ML estimates for materials that may not exist (not calculations).

ML-r2SCAN meta-GGA gives the (111) surface of cubic PtInZn [F-43m] an energy of hydrogen adsorption with the regularized-restored SCAN (r²SCAN) functional of -0.17 eV.
ML-RPBE predicts that the (001) surface of orthorhombic NbInCo2Sn3Ir [Cmmm] has a RPBE ΔE_ads(*H) of -0.44 eV.